A fitted model's guesses for real and hypothetical materials (not calculations):

ML-r2SCAN run on TaHf4N5 [P21/m] finished: 11 component of the elastic stiffness tensor in Voigt notation = 519 GPa
ML-r²SCAN+rVV10 run on C10H8F2HgN2S2 [C2/c, no. 15] finished: 11 component of the elastic stiffness tensor in Voigt notation = 19 GPa
ML-r²SCAN+U run on Cr6As3BrCl2O12 [C2/c, no. 15] finished: 11 component of the elastic stiffness tensor in Voigt notation = 125 GPa
ML-r²SCAN+rVV10 run on Ag3Er2RbTe5 [Cmcm, no. 63] finished: 11 component of the elastic stiffness tensor in Voigt notation = 69 GPa
ML-r2SCAN run on LaY2In3Si2Pd [Amm2, no. 38] finished: 11 component of the elastic stiffness tensor in Voigt notation = 116 GPa
ML-r2SCAN run on ordered O2Ge0.5Si0.5C [P-6m2, no. 187] finished: 11 component of the elastic stiffness tensor in Voigt notation = 113 GPa
ML-r2SCAN run on KP4N7 [C2/c, no. 15] finished: 11 component of the elastic stiffness tensor in Voigt notation = 224 GPa
ML-r2SCAN run on IrNa2Cs2O4 [C2/m, no. 12] finished: 11 component of the elastic stiffness tensor in Voigt notation = 70 GPa